Predictions of a model fitted to DFT (not calculations):

crystal	space group	functional	remark	result
potassium lithium lead oxide (K2Li2PbO4)	#12	ML-r2SCANh	-	predicted VBM–CBM gap 3.02 eV
Ge4Se96 glass	-	ML-r2SCAN+rVV10	a learned potential made the glass	Young's modulus 11.5 GPa
55WO3-45GeO2 glass (mol%)	-	ML-r2SCAN+rVV10	a learned potential made the glass	formation energy per atom (E_form) -2.01 eV per atom
Sr3IrN3	P4mm	ML-r2SCAN	-	ħω_p 1.40 eV